Estimates for ideal, clean interfaces

* I4/mmm TaNi2(001) on Fm-3m InTe(111): ML-estimated r2SCAN+rVV10 interfacial work of separation 2.24 J/m^2
* film of C40 TaGe2 (0001) on rhombohedral KSmS2 (10-14): ML-estimated r2SCAN+rVV10 (remark: this method failed a lab check: work of separation) interfacial work of separation 0.97 J/m^2
* film of cubic BP (110) on cubic Xe (100): ML-estimated r2SCAN+rVV10 interfacial work of separation 0.16 J/m^2
* film of fcc Au (110) on cubic CsH (100): ML-estimated r2SCAN+rVV10 (remark: this method failed a lab check: work of separation) interfacial work of separation 1.09 J/m^2
* film of rutile RuO2 (110) on orthorhombic CaCl2 (100): ML-estimated r2SCAN+rVV10 (remark: this method failed a lab check: work of separation) interfacial work of separation 1.11 J/m^2
* film of tetragonal YB4 (110) on hexagonal NbSi2 (0001): ML-estimated r2SCAN+rVV10 interfacial work of separation 3.32 J/m^2
* film of trigonal Co2AlSi2 (01-11) on bcc Nb (110): ML-estimated r2SCAN+rVV10 interfacial work of separation 4.21 J/m^2
* film of rock-salt KH (100) on cubic SrZrO3 (100): ML-estimated r2SCAN+rVV10 interfacial work of separation 1.56 J/m^2
* P4/nmm CaHCl(001) on Im-3 IrAs3(100): ML-estimated r2SCAN+rVV10 interfacial work of separation 0.24 J/m^2
* film of orthorhombic SrRuO3 (010) on cubic NaCl (100): ML-estimated r2SCAN+rVV10 (remark: this method failed a lab check: work of separation) interfacial work of separation 1.42 J/m^2
* film of tetragonal NbP (103) on tetragonal CuAl2 (211): ML-estimated r2SCAN+rVV10 interfacial work of separation 2.26 J/m^2
* film of trigonal NiTe2 (0001) on fcc Au (111): ML-estimated r2SCAN+rVV10 interfacial work of separation 1.16 J/m^2
* Pnnm PtGe2(010) on Pm-3m TbMg(100): ML-estimated r2SCAN+rVV10 interfacial work of separation 2.98 J/m^2
* film of cubic Ni3Ge (110) on tetragonal Zr2Si (101): ML-estimated r2SCAN+rVV10 interfacial work of separation 4.54 J/m^2
* film of orthorhombic PtO2 (010) on rhombohedral GaBO3 (10-11): ML-estimated r2SCAN+rVV10 interfacial work of separation 1.08 J/m^2
* film of C15 YRh2 (111) on cubic CuCl (110): ML-estimated r2SCAN+rVV10 (remark: this method failed a lab check: work of separation) interfacial work of separation 2.08 J/m^2
* film of hexagonal V2AlC (0001) on tetragonal MgF2 (100): ML-estimated r2SCAN+rVV10 (remark: this method failed a lab check: work of separation) interfacial work of separation 0.81 J/m^2
* Cmcm YSi(001) on P6/mmm YbSi2(11-20): ML-estimated r2SCAN+rVV10 interfacial work of separation 1.56 J/m^2
* film of C40 NbGe2 (0001) on tetragonal TiAl3 (101): ML-estimated r2SCAN+rVV10 interfacial work of separation 3.28 J/m^2
* film of cubic V3Si (100) on cubic CoAl (110): ML-estimated r2SCAN+rVV10 interfacial work of separation 4.1 J/m^2
* I4/m Ti5Se4(110) on Pm-3m HfRu(100): ML-estimated r2SCAN+rVV10 interfacial work of separation 2.7 J/m^2
* film of rock-salt TmN (100) on cubic Rb2SnCl6 (100): ML-estimated r2SCAN+rVV10 interfacial work of separation 0.25 J/m^2
* film of C15 YPt2 (110) on rhombohedral SrCN2 (01-12): ML-estimated r2SCAN+rVV10 (remark: this method failed a lab check: work of separation) interfacial work of separation 1.19 J/m^2
* film of cubic CsCl (100) on pyroxene-type BiGaO3 (001): ML-estimated r2SCAN+rVV10 interfacial work of separation 0.52 J/m^2